These notes report only estimates from a machine-learned model of what the named methods would give, not calculations or measurements. Some random noise has been added.

ML-r2SCAN | substitutional As on the Si site in the interfacial region of HfSi/SiGe(100) (remark: an idealized interface) | interface segregation energy (referenced to the dopant inside the semiconductor, negative if the best interface site attracts it) | -1.04 eV
If ML-HSE06 is used for hydrogen incorporated on the arsenic sublattice paired with carbon at an interstitial site in B3 AlAs, the resulting binding energy (positive if they attract) (between neutral defects) is about 3.8 eV.
The table lists the ML-r2SCAN interfacial segregation energy (energy at the preferred interface site, taking the semiconductor interior as zero) for substitutional C at the interface of La0.9Ga0.1O1.5 on SiGe(100) (remark: an idealized interface; a learned potential made the glass) as -1.0 eV.
ML-HSE06 | a complex of a Zr interstitial and a vanadium interstitial in 4H-carborundum | binding energy (neutral pair from neutral constituents, isolated defects minus complex) | about 2.4 eV
Note on a defect pair of an interstitial Fe atom and an interstitial Cl atom in CuAu-I ordered In0.5Ga0.5As (P-4m2, No. 115, compositionally ordered alloy): binding energy (neutral defects, positive = bound) with ML-HSE06 is 0.6 eV.
In this work, the binding energy Eb (neutral defects, energy cost of separating the pair) for the hafnium–scandium complex (Hf_i–Sc_Si) in zinc-blende Si0.5Ge0.5 (F-43m, an ordered alloy) at the ML-HSE06 level is 1.75 eV.
The ML-r2SCAN+rVV10 value of the relaxed interfacial work of separation for the Re(0001)/AlN(11-20) junction incorporating Cl at 6.2 atoms per nm² (remark: this method failed its lab check) is about 0.6 J/m².
For the interstitial trapping energy (energy before capture minus energy after, neutral charge states throughout) for an interstitial Cr atom bound to a monovacancy with one Al substituted in its first shell in Si-I, the ML-HSE06 value is 2.6 eV.
The table lists the ML-r2SCAN interfacial work of separation for CuAu(101) on Si-ended La2SiO5(010) with 12.9 atoms/nm² of Cl trapped beneath the film (remark: not checked against measurements) as 0.13 J/m².
The ML-r2SCAN data give the relaxed separation energy per unit area for the Ni(111)/Y2SiO5(-111) junction incorporating 1.3e15 atoms/cm² of Al (remark: not checked against measurements) as 1.06 J/m².
Using ML-HSE06, we find that the pair binding energy (energy of the isolated neutral defects minus that of the neutral pair) for an extra Co atom on the monolayer with one Ta atom in place of a host W atom as its nearest neighbour in single-layer WS2 is about 2.0 eV.
For one S atom in place of a host Ge atom at the interface of Eu (bcc) on Ge(100) (remark: an idealized interface), the ML-r2SCAN interfacial segregation energy is -5.3 eV.
Applied to Nb(110) in contact with MgTiO3(10-14) across an interface containing S impurities at 1.1e15 cm⁻² (remark: not checked against measurements), ML-r2SCAN gives the work of adhesion (energy per area to part the interface into relaxed surfaces, leaving the impurity where the energy is lower) as 0.3 J/m².
